A fitted model's guesses for possibly hypothetical materials

Pt4Y2CaO12 (space group C2/c) was studied in ML-r²SCAN+U+rVV10, where its predicted gap slope with log volume equals -1.87 eV.

Er8Se9S3 (space group C2/c) was studied in ML-r2SCAN (remark: 4f levels left out), where its predicted gap slope with log volume equals 2.96 eV.

Within ML-r2SCAN, Er2HfSe5 (space group Pnma) (remark: 4f levels left out) is found to have a predicted gap slope with log volume of 1.80 eV.

MnLiKSe2 (space group C2/m) was studied in ML-r²SCAN+U, where its predicted gap slope with log volume equals -0.19 eV.

Within ML-r2SCAN, CrTi3La3Sr3N10 (space group P-1) is found to have a predicted gap slope with log volume of 1.33 eV.

CaInSe2O6 (space group C2/c) was studied in ML-r2SCAN, where its predicted gap slope with log volume equals -0.63 eV.

Within ML-r²SCAN+rVV10, Ru10H14Cl2MnN2O2 (space group P-1) is found to have a predicted gap slope with log volume of 0.46 eV.

SnMg4Te5 (space group I4/mmm) was studied in ML-r²SCAN+rVV10, where its predicted gap slope with log volume equals 2.13 eV.

Within ML-r2SCAN, Bi6ScErO12 (space group P-1) (remark: 4f levels left out) is found to have a predicted gap slope with log volume of 2.27 eV.

Within ML-r2SCAN, C7H16B9N (space group Cc) is found to have a predicted gap slope with log volume of 0.53 eV.

Ba2Ge2TeSeO12 (space group P-31c) was studied in ML-r2SCAN, where its predicted gap slope with log volume equals -4.41 eV.

Ti3Ge2O10 (space group Cmm2) was studied in ML-r2SCAN, where its predicted gap slope with log volume equals -1.15 eV.

Within ML-r²SCAN+rVV10, Hg17Mg18GeS36 (space group C2) is found to have a predicted gap slope with log volume of -1.30 eV.

Within ML-r²SCAN+U, MgIn2CrO6 (space group I4/mmm) is found to have a predicted gap slope with log volume of -0.12 eV.

GaTeB4S8 (space group Cm) was studied in ML-r²SCAN+rVV10, where its predicted gap slope with log volume equals 0.39 eV.

K2CoBr4 (space group P2/m) was studied in ML-r²SCAN+U, where its predicted gap slope with log volume equals 0.90 eV.

CrWGaO6 (space group Pc) was studied in ML-r²SCAN+U, where its predicted gap slope with log volume equals 1.78 eV.

Within ML-r²SCAN+rVV10, BiGeSe3 (space group R-3) is found to have a predicted gap slope with log volume of 3.77 eV.

NaYV9Cu3Mo2O35 (space group C2/c) was studied in ML-r2SCAN, where its predicted gap slope with log volume equals -0.59 eV.

Within ML-r2SCAN, Zn2SrSi2O7 (space group Pmn2_1) is found to have a predicted gap slope with log volume of -2.24 eV.

SrCo(CO3)2 (space group R-3) was studied in ML-r²SCAN+U, where its predicted gap slope with log volume equals 0.52 eV.

Within ML-r2SCAN, Ba2CeF8 (space group C2/m) is found to have a predicted gap slope with log volume of -0.77 eV.

Within ML-r²SCAN+rVV10, ordered Hg0.5Mg0.5Te (space group R3m) is found to have a predicted gap slope with log volume of -2.84 eV.

Within ML-r²SCAN+U, MgCu2SiO5 (space group C2/m) is found to have a predicted gap slope with log volume of 0.12 eV.